Machine-learning estimates for possibly hypothetical materials (not first-principles results).

1. TaOsTe4 in bilayer form: ML-r²SCAN+rVV10 (remark: this method failed a lab check) work of adhesion (Wad) 0.364 J/m^2
2. NbOBr2 in bilayer form: ML-r²SCAN+rVV10 (remark: this method failed a lab check) work of adhesion (Wad) 0.226 J/m^2
3. Co(OH)2 in bilayer form: ML-r²SCAN+rVV10 (remark: this method failed a lab check) work of adhesion (Wad) 0.621 J/m^2
4. LaSnTe in bilayer form: ML-r²SCAN+rVV10 (remark: this method failed a lab check) work of adhesion (Wad) 0.346 J/m^2
5. SrB2N2H10 in bilayer form: ML-r²SCAN+rVV10 (remark: this method failed a lab check) work of adhesion (Wad) 0.285 J/m^2
6. Li2MgS2O6(H2O)2 in bilayer form: ML-r²SCAN+rVV10 (remark: this method failed a lab check) work of adhesion (Wad) 0.462 J/m^2
7. CrOCl in bilayer form: ML-r²SCAN+rVV10 (remark: this method failed a lab check) work of adhesion (Wad) 0.238 J/m^2
8. NbRuSe4 in bilayer form: ML-r²SCAN+rVV10 (remark: this method failed a lab check) work of adhesion (Wad) 0.371 J/m^2